Estimated by a model fitted to DFT

Calculations on R-3m Ge4As2Te7(0001) on Fm-3m ZrO2(111) with ML-predicted r²SCAN+rVV10 yield a work of separation of 0.29 J/m². With ML-predicted r²SCAN+rVV10, we obtain for the hexagonal ZrB2(10-11)/trigonal TiS2(0001) interface (remark: this method failed a lab check: work of separation) a work of separation of 1.7 J/m². Calculations on Cmcm YGe3(010) on P4/nmm ZrSiSe(001) with ML-predicted r²SCAN+rVV10 yield a work of separation of 1.4 J/m². Calculations on Im-3m V(110) on R-3m MoB2(10-14) with ML-predicted r²SCAN+rVV10 yield a work of separation of 5.17 J/m². Calculations on the α-GaGeTe(0001)/trigonal La2O3(01-11) interface with ML-predicted r²SCAN+rVV10 yield a work of separation of 0.38 J/m². With ML-predicted r²SCAN+rVV10, we obtain for the half-Heusler NbFeSb(110)/trigonal SrMg2Bi2(0001) interface a work of separation of 1.4 J/m². With ML-predicted r²SCAN+rVV10, we obtain for the antifluorite K2Te(111)/corundum-type Mg4Nb2O9(0001) interface a work of separation of 0.79 J/m². With ML-predicted r²SCAN+rVV10, we obtain for C2/c Ba2ZnO3(001) on P-4m2 Ga2AsP(001) [zincblende (100)] a work of separation of 1.06 J/m².